Estimates, from a fitted model

For each compound: ML-estimated compression modulus [GPa]; ML-estimated isotropic shear modulus [GPa]; ML-estimated heat conductivity [W/(m K)]; ML-estimated formation enthalpy [eV/atom]; ML-estimated Young's modulus [gigapascals]
YOs₄P₁₁.₉₈Si₀.₀₂ 193 107 6.6 -0.63 261
Co₃C₁₀BrO₉ (P1̄) 19.3 11.0 4.5 -0.66 27.7
Gd₁.₅₅Y₀.₄₅O₃ 137 61 4.7 -3.82 159
Sr₃Ta₂N₈ 103 57 2.7 -0.96 143
Cs₃Li₂CdF₇ 29.5 14.3 0.74 -2.89 36.3
Br₃H₅OP₃ 8.4 4.63 1.4 -0.42 11.8
KGdGeO₄ 76 34.6 2.9 -2.75 88
Rb₆LaMn₃Ga₂P₇ 30.7 15.6 1.2 -0.70 39.3